# Output of a DFT surrogate for possibly hypothetical materials (not calculations)

crystal & symmetry & method & remark & result \\
\hline
a-P$_{25}$Si$_{17}$Ta$_{11}$Zr$_{47}$ & - & ML-r²SCAN & a learned potential made the glass & formation energy relative to the pure elements -0.84 eV atom⁻¹ \\
tetragonal CuAlSe$_2$(101) with a tetragonal Si$_3$Ge(112) [diamond structure (110)] overlayer & - & ML-r²SCAN+rVV10 & this method failed a lab check & ideal work of separation 1.33 J/m² \\
Ba4GeBi4 & P42/nmc & ML-r²SCAN+rVV10 & - & heat of formation -0.92 eV atom⁻¹ \\
a-Si$_{0.65}$Mg$_{0.35}$O$_x$N$_y$ (N/(N+O) = 0.2) & - & an ML model of a learned potential & - & mass density (ρ) 2.64 g/cm3 \\